compound; symmetry; system; method; remark; result
Ga2SnGeS6; #43; -; ML-r2SCAN+rVV10; -; electron effective mass m* 1.05 mₑ
La5Te6; #12; (001) facet; ML-r2SCAN+rVV10; -; E_surf 0.72 J/m²
amorphous Si24.2Na12.3Mg4.5O59; -; -; ML-r2SCAN+rVV10; a learned potential made the glass; formation energy -2.83 eV/atom
amorphous Ta18Al9.5La5.2O67.2; -; -; ML-hybrid DFT (HSE06); a learned potential made the glass; estimated band gap including tail states 4.96 eV
C49 zirconium disilicide (010)/cubic calcium selenide (100) Schottky contact; -; -; ML-r2SCAN+rVV10 with HSE06 band edges; this method failed a lab check; barrier height ΦBn 0.52 eV
amorphous La24.9Si13.4O56.8N4.9; -; -; ML-DFT (r2SCAN); a learned potential made the glass; formation energy -3.30 eV/atom
Li2InH2F8; #11; -; ML-r2SCAN+U; -; elastic shear modulus 19.5 GPa
SrBiO(PO4); #2; (001) facet, from the bulk band edges; ML-hybrid DFT (HSE06); -; E_vac − E_VBM 6.26 eV
Mg2Sc3Zn3Co8Cu4; #63; (010) facet; ML-DFT (r2SCAN); -; E_surf 1.32 J/m²
InAsP (P content 25%)/aluminum antimonide interface, (001) orientation, at the in-plane lattice constant of In0.81Al0.19As; -; -; ML-HSE06 with spin–orbit coupling; this method failed a lab check; valence band offset of InAs0.75P0.25 with respect to AlSb -0.40 eV
R-3c Ga2O3(0001) on F-43m MgSe(110); -; -; ML-r2SCAN+rVV10; this method failed a lab check; ideal work of separation (W_sep) 1.14 J/m²
PrDy3V4C8; #47; neutral missing carbon atom (Va_C), C-rich growth conditions; ML-DFT (r2SCAN); -; energy of formation 0.65 eV
Cu3AuSe2; R32; -; ML-hybrid DFT (HSE06); -; estimated band gap 1.19 eV
PrPtAs; P-62m; (10-10) surface; ML-DFT (r2SCAN); -; work function φ 3.07 eV
NaDyGa2Te2S3; #2; -; ML-DFT (r2SCAN); -; bulk modulus K 26.4 GPa
ZnHgS2; P21; -; ML-r2SCAN, quasi-harmonic to first order; -; direction-averaged linear expansion coefficient αL(300 K) computed with the r2SCAN functional 9.7 ppm/K